Estimated by a model fitted to DFT

## orthorhombic Fe3Al2Si4 (010) on top of orthorhombic V6Si5 (010)
estimated r2SCAN+rVV10 results
work of separation: 3.78 J/m²

## rhombohedral RbHoS2 (11-20) on top of fluorite-type RaF2 (111)
estimated r2SCAN+rVV10 results
work of separation: 0.79 J/m²